Machine-learning estimates, not calculations

We ran surrogate r2SCAN+rVV10 on P6/mmm NbAu2(10-11) on Fm-3m Ir(100) and found that its work per unit area to separate the interface into two free surfaces is 4.87 J/m².
When R-3c AlF3(01-12) on Cmcm CaSO4(010) is calculated with surrogate r2SCAN+rVV10, the work per unit area to separate the interface into two free surfaces is 0.99 J/m².
We ran surrogate r2SCAN+rVV10 on Ba(110) on CaTiO3(100) (orthorhombic perovskite structure) (remark: this method failed a lab check: a work of adhesion's change between two substrates) and found that its reversible work per unit area to separate the interface into two free surfaces is 1.03 J/m².
When hexagonal Na3P(0001)/c-BN(110) is calculated with surrogate r2SCAN+rVV10, the work per unit area to separate the interface into two free surfaces is 0.69 J/m².
We ran surrogate r2SCAN+rVV10 on hexagonal Ho(10-11)/bcc Cr(100) and found that its work per unit area to separate the interface into two free surfaces is 2.76 J/m².
We ran surrogate r2SCAN+rVV10 on Pm-3m ZrRh3(110) on Pnma Pd3B(001) and found that its work per unit area to separate the interface into two free surfaces is 3.98 J/m².
When cubic Rb2Se(111)/rhombohedral Al2O3(0001) is calculated with surrogate r2SCAN+rVV10, the work per unit area to separate the interface into two free surfaces is 0.97 J/m².
When P-3m1 ZrTe2(0001) on P6/mmm Li3N(10-10) is calculated with surrogate r2SCAN+rVV10 (remark: this method failed a lab check: work of separation), the work per unit area to separate the interface into two free surfaces is 0.57 J/m².